Predictions of a model fitted to DFT for possibly hypothetical materials (not first-principles results):

When CaO2 [C2/c] is calculated with ML-DD-r2SCANH with spin-orbit coupling, the estimated band gap Eg is 7.22 eV. We ran an ML model of a dielectric-dependent hybrid + spin-orbit coupling on SrZrO₃/CaHfO₃ (substrate: BaTiO₃(001)) (remark: this method failed a lab check) and found that its valence band offset ΔEv (positive if lower in CaHfO₃) is -0.09 eV. When In₀.₅Al₀.₀₆₂₅Ga₀.₄₃₇₅As/In₀.₆₈₇₅Ga₀.₃₁₂₅As₀.₆₈₇₅Sb₀.₃₁₂₅ (substrate: GaSb(001)) is calculated with ML-HSE06 + spin-orbit coupling (remark: this method failed a lab check), the conduction band offset ΔEc (positive if lower in In₀.₅Al₀.₀₆₂₅Ga₀.₄₃₇₅As) is 0.00 eV. When N diffusion via vacancies in ZrInN [R3̄m] (path: the easiest) is calculated with ML-r2SCAN on a learned potential's paths, the migration barrier is 1.96 eV. When a-Hf₀.₄₉In₀.₄₁Si₀.₁O₁.₇₉₅ is calculated with ML-r2SCAN+rVV10 (remark: a learned potential made the glass), the Young's modulus is 120 GPa. We ran ML-r2SCAN meta-GGA on CdNbY₂F₁₂ [P3̄m1] and found that its effective mass (holes) is 27.2 m0. When F-43m BN(100) on Pnma SrTa2O6(100) is calculated with ML-r2SCAN+rVV10 with HSE06 band edges, the valence band offset ΔEv (positive if lower in SrTa₂O₆) is 2.73 eV. We ran ML-r2SCAN meta-GGA on the interface between V₃Si and O-terminated diamond(110) and found that its energy per unit interface area is -3.21 J/m2. We ran ML-r2SCAN+rVV10 on amorphous 80.2GeO2·16.3Nb2O5·3.5WO3 (remark: a learned potential made the glass) and found that its formation energy is -2.07 eV/atom. When Sc₂Ca₃O₆ [R3̄] is calculated with ML-r2SCAN meta-GGA, the bulk modulus K is 127 GPa. We ran ML-r2SCAN+rVV10 with HSE06 band edges on R-3m RbLaO2(10-14) on R-3m KPrS2(10-14) (remark: 4f levels left out) and found that its valence band offset ΔEv (positive if lower in KPrS₂) is -0.84 eV. When BiGaO3/PbTi0.25Ge0.75O3 on SrTiO3(001) is calculated with an ML model of a dielectric-dependent hybrid + spin-orbit coupling (remark: this method failed a lab check), the conduction band offset ΔEc (positive if lower in BiGaO₃) is -0.43 eV.